Rough figures, taken from calculations and perturbed at random

formula & symmetry & system & method & remark & result \\
\hline
bixbyite In2O3 & - & molybdenum on the indium site beside a F_O substitution & approximate HSE06 & - & binding energy (positive if they attract) (F_O(+1) + Mo_In(+2) → F_O–Mo_In(+3)) -0.93 eV \\
bulk hexagonal BN & - & first-neighbour pair formed by C at a site normally held by B and substitutional C on the B site & approximate HSE06 & - & binding energy (positive if they attract) (C_B(0) + C_B(+1) → C_B–C_B(+1)) 0.37 eV \\
hexagonal La2O3 & P-3m1 & Sr_La-Sr_La complex & approximate HSE06 & - & binding energy (Fermi level at the conduction band's bottom) 0.21 eV \\
HfZrO4 & Pc & C_O-Ta_Hf complex, an ordered alloy & approximate HSE06 & - & pair binding energy (C_O(+2) + Ta_Hf(+1) → C_O–Ta_Hf(+3)) 0.42 eV \\
zincite (ZnO) & - & nitrogen replacing an oxygen atom paired with sulfur on the oxygen site & approximate HSE06 & N_O–S_O(+4) may not be converged; N_O–S_O can rearrange into a lower defect; the host may rearrange around N_O(+3); the host may rearrange around S_O(+2) & binding energy (Fermi level at the valence band's top) 1.14 eV \\
α-Al2O3 & - & Ga_Al-Mg_Al pair & approximate HSE06 & - & binding energy (positive if they attract) (Ga_Al(0) + Mg_Al(+1) → Ga_Al–Mg_Al(+1)) -0.05 eV \\
InGaZnO4 & P2/m & O atom at an interstitial site beside interstitial H, an ordered alloy & approximate HSE06 & - & binding energy with the Fermi level at mid-gap -0.19 eV \\
zinc-blende BAs & - & first-neighbour pair formed by a single Si atom replacing B and a single As atom replacing B & approximate HSE06 & - & pair binding energy for a Fermi level at the conduction band's bottom 0.83 eV \\
polar orthorhombic HfO2 & - & Ti_Hf-V_O complex & approximate HSE06 & - & binding energy (attraction positive) for Ti_Hf(0) + v_O(+2) → Ti_Hf–v_O(+2) 0.72 eV \\
wurtzite GaN & - & complex of germanium in place of one gallium atom and magnesium replacing a gallium atom & approximate HSE06 & - & binding energy with pair and constituents neutral 3.77 eV \\
rhombohedral LaAlO3 & - & Hf on the Al site next to a Mg_Al substitution & approximate HSE06 & - & binding energy (positive if they attract) (Hf_Al(+1) + Mg_Al(0) → Hf_Al–Mg_Al(+1)) -0.07 eV \\
4H-SiC & P63mc & substitutional P on the Si site and the Cl-on-C substitution side by side & approximate HSE06 & - & binding energy (positive if they attract) (Cl_C(-1) + P_Si(+1) + e⁻ → Cl_C–P_Si(-1)) 1.25 eV \\
beta-Ga2O3 & C2/m & nearest-neighbour pair of the V_O defect and F at a site normally held by O & approximate HSE06 & - & binding energy (positive if they attract) (Fermi level at the conduction band's bottom) 0.41 eV \\
β-Si3N4 & P63/m & N vacancy next to a Si vacancy & approximate HSE06 & v_Si can rearrange into a lower defect & binding energy (positive if they attract) (between neutral defects) 5.09 eV \\
α-quartz SiO2 & P3221 & C on O's site next to Mg on Si's site & approximate HSE06 & the host may rearrange around Mg_Si(0) & charge-conserving binding energy for C_O(0) + Mg_Si(0) → C_O–Mg_Si(0) 5.18 eV \\
diamond & - & first-neighbour pair formed by the V_C defect and Be occupying one C site & approximate HSE06 & - & defect-pair binding energy for Be_C(-2) + v_C(0) → Be_C–v_C(-2) 3.82 eV \\